Rough figures, taken from calculations and perturbed at random.

For reference, the approximate DFT (r2SCAN) segregation energy at the deepest site for the Ag host with Sb solute at T = 600 K is about -0.27 eV.
Turning to O substituting for N at the In₀.₂₅Ga₀.₇₅N/GaN(0001) heterointerface (at a coverage of 2.85 × 10¹⁴ atoms cm⁻²), the approximate DFT (r2SCAN) segregation energy (from the interior of In0.25Ga0.75N) amounts to about 0.04 eV.
With exchange and correlation described by approximate r2SCAN+rVV10 with HSE06 band edges, the electron barrier for monolayer WSe2 on Mo(100) (remark: this method failed a lab check: a barrier's change between two contacts, against spectra) is about 0.43 eV.
What does approximate DFT (r2SCAN) give for the vacancy formation energy of the Mo–vacancy pair moving on the Pt sublattice in Pt (platinum) (Fm3̄m, #225, fcc)? 0.61 eV.
Next is a trigonal Hf₂N₂S (0001)/cubic BP (110) stack, where approximate r2SCAN+rVV10 with HSE06 band edges puts the conduction offset (film less substrate) at -1.4 eV.
Question: For scandium incorporated on aluminum, gallium or indium sites at the interface between In₀.₅Al₀.₅P and the In₀.₅Ga₀.₅P(001) substrate (at a coverage of 1.55 × 10¹⁴ atoms cm⁻²), what is the segregation energy (from the interior of In0.5Ga0.5P) in approximate hybrid DFT (HSE06)? Answer: 0.00 eV.
With the approximate DFT (r2SCAN) functional, the binding energy (positive if they attract) (Ga_Zn(+1) + v_O(+2) → Ga_Zn–v_O(+3)) for a Ga–vacancy defect pair (Ga_Zn–V_O) in wurtzite zinc monoxide works out to about -0.78 eV.
The approximate DFT (r2SCAN) result for the migration barrier (within the (0 0 1) plane) of Ti hopping between interstitial positions in La₂O₃ (lanthanum sesquioxide) (P3̄m1, #164, hexagonal, q = +2, unpaired electrons: 2) (remark: The lowest form's or the saddle's largest moves, in the smaller cell and then in HSE06, add up to over 0.8 Å, so HSE06's value is less sure) is 1.5 eV.
Method: approximate hybrid DFT (HSE06); property: binding energy (positive if they attract) (between neutral defects); structure: a Ga–Si defect pair (Ga_Zn–Si_Ga) in InGaZnO₄ (indium gallium zinc oxide) (P2/m, #10, long-range-ordered alloy); value: about 0.1 eV.
